Estimates, from a fitted model

Columns: ML-estimated fundamental band gap [eV]; ML-estimated formation enthalpy [eV atom⁻¹]; ML-estimated thermal conductivity [W/(cm K)]; ML-estimated thermal expansion coefficient [10⁻⁶/K]
KInPd2O6 (potassium indium palladium oxide) | 1.65, -1.06, 0.055, 13
Cs2KNdNbCl11 | 3.34, -2.11, 0.0045, 31
KAs3S5 | 2.21, -0.44, 0.012, 26
Rb3LaY2O6 (rubidium lanthanum yttrium oxide) | 5.13, -2.98, 0.024, 13
Mn0.48Ge0.52O2 | 2.11, -1.86, 0.12, 5.8
Ba2As6S11 | 2.29, -0.68, 0.010, 18
Hg0.6Ni0.4O (mercury nickel oxide) | 1.79, -0.79, 0.036, 13
Yb2Si3N6 | 3.15, -1.58, 0.13, 5.0
Cs3Lu0.2Bi1.8Br9 (P-3m1) | 2.68, -1.44, 0.0023, 36
Ba2CaW0.85Mo0.15O6 | 3.28, -3.04, 0.024, 10
Mo0.9Ni0.1Se2 | 1.16, -0.70, 0.12, 10
KV3(TeO6)2 | 2.56, -1.96, 0.015, 16
GaSb(CuTe2)2 | 0.70, -0.24, 0.022, 10
BaLa2Te4 | 1.48, -1.85, 0.009, 14
Na6MnPd3Se8 (sodium manganese palladium selenide) | 1.11, -0.84, 0.009, 24
Sr8.007Ge2.043Bi7.4721Cr0.4769Se24 | 0.70, -1.05, 0.0047, 16
Ag3ClO4W (P4/nmm, tetragonal) | 2.80, -1.19, 0.0075, 17
BaSc2Si0.9Ge2.1O10 | 5.32, -3.03, 0.022, 6.1
Sr4BiHo3O10 (strontium bismuth holmium oxide) | 3.59, -3.13, 0.011, 10
InP0.65Sb0.35 | 0.73, -0.26, 0.08, 5.0
MoS1.9Se0.1 | 1.83, -0.97, 0.47, 8
SrNa2SiS4 (I-42d) | 4.36, -1.55, 0.016, 21
BeP2Sn | 1.63, -0.28, 0.19, 5.5
Eu4DyBi2I7O5 | 1.53, -2.15, 0.010, 19